ML estimates for real and hypothetical materials (not calculations)

Calculations on BiMoO4 (P-1, no. 2) with ML-HSE06, on the structure from r2SCANh yield an ε∞ (HSE06) of 6.43.

With ML-r2SCAN, we obtain for Be14I38K7Y (Pmn21, no. 31) a clamped-ion permittivity ε∞ computed with the r2SCAN functional of 3.33.

Calculations on AgGaO8Se2 (C2/m, no. 12) with ML-HSE06 yield a high-frequency dielectric constant ε∞ of 3.05.

Calculations on YAlSiO5 (P21/c) with ML-r2SCAN yield a high-frequency dielectric constant ε∞ of 3.13.